These calculated values have been blurred a little, so none is exact

A vacancy–In defect pair (V_Ga–In_Ga) in zinc-blende GaAs (space group #216) was studied in approximate HSE06 (remark: In_Ga–v_Ga can rearrange into a lower defect), where its (0/-1) level's depth below the conduction band minimum equals 0.65 eV.

Within approximate HSE06, an O–N defect pair (O_i–N_Si) in diamond cubic Si (space group #227) is found to have a (0/-1) level's depth below the conduction band minimum of 0.45 eV.

P on In's site in zinc-blende InP (space group F-43m) was studied in approximate HSE06, where its donor ionization energy (+1/0) equals 0.07 eV.

Within approximate HSE06, a Sc–Be defect pair (Sc_Al–Be_Al) in 2H-AlN is found to have a donor ionization energy (+1/0) of 5.48 eV.